Estimated by a model fitted to DFT

cubic LaZn(110)/tetragonal Hf2Ge(112) interface | ML-estimated r2SCAN+rVV10 | interfacial work of separation 2.6 J/m²
Al3Sc(111)/ZrN(001) interface | ML-estimated r2SCAN+rVV10 (remark: this method has passed no lab check, and failed one on pairs that react) | interfacial work of separation 1.8 J/m²
Cmc21 K2Se3(110) on Pnnm Bi2O2S(110) | ML-estimated r2SCAN+rVV10 | interfacial work of separation 0.5 J/m²
Sc(0001) on Mg-ended MgB2(0001) (aluminium diboride structure) | ML-estimated r2SCAN+rVV10 (remark: this method has passed no lab check, and failed one on pairs that react) | interfacial work of separation 2.1 J/m²